Estimates for ideal, clean interfaces

| Compound | Functional | Remark | Work of separation [J/m²] |
|---|---|---|---|
| P-62m SrAs(10-10) on P63/mmc LaSeF(10-10) | ML-r²SCAN+rVV10 | - | 1.06 |
| As(0001) grown on InGaN₂(010) [wurtzite (10-10)] | ML-r²SCAN+rVV10 | this method failed a lab check: work of separation | 1.06 |
| Ag(111) grown on Nb₃Se₄(101̄0) | ML-r²SCAN+rVV10 | - | 1.23 |
| RuO₂(100) grown on NiAs(101̄0) | ML-r²SCAN+rVV10 | - | 1.24 |
| Hf(0001) in contact with O-terminated delafossite-type PdCoO₂(0001) | ML-r²SCAN+rVV10 | this method has passed no lab check, and failed one on pairs that react | 6.1 |
| NiGe(011) grown on Mo₂N(001) | ML-r²SCAN+rVV10 | - | 2.49 |
| Ta₂GaC(0001) grown on LaNi₂(111) | ML-r²SCAN+rVV10 | - | 3.4 |
| SrZnF₄(112) grown on ThSe₂(001) | ML-r²SCAN+rVV10 | - | 1.24 |
| V(110) in contact with CrB-type YSi(010) | ML-r²SCAN+rVV10 | this method has passed no lab check, and failed one on pairs that react | 2.63 |
| Ba₂MgWO₆(100) grown on monoclinic Al₂O₃(100) | ML-r²SCAN+rVV10 | - | 1.9 |
| LiI(111) grown on tetragonal GeO₂(100) | ML-r²SCAN+rVV10 | - | 0.46 |
| NbB₂(0001) grown on NiAl(111) | ML-r²SCAN+rVV10 | - | 4.63 |
| Pbam Y4C5(100) on Pnma PdGe(011) | ML-r²SCAN+rVV10 | - | 2.1 |
| V(100) grown on PtSn(101̄0) | ML-r²SCAN+rVV10 | - | 3.31 |
| ScAl₃(110) grown on CoGe(100) | ML-r²SCAN+rVV10 | - | 2.9 |
| P-3m1 ZrSe2(0001) on P-3m1 Sm2O2S(01-11) | ML-r²SCAN+rVV10 | - | 0.37 |